Estimates, from a fitted model

# ML-estimated E_g [eV]; ML-estimated static dielectric constant
Bi₃Br₉CaI₂, 2.28, 10.7
BaMg₂N₂ (barium magnesium nitride), 2.32, 18.3
Bi2Se2.75S0.25, 0.46, 91
InO₀.₁₃Te₀.₈₇, 0.48, 24.3
EuGe₂In₄Se₈Te, 1.40, 22.7
La₂Ce₂Se₇ (lanthanum cerium selenide), 0.94, 22.4
CsCl₀.₉Br₀.₁, 7.76, 6.8
CrI₂O₁₁Re₂, 1.86, 9.9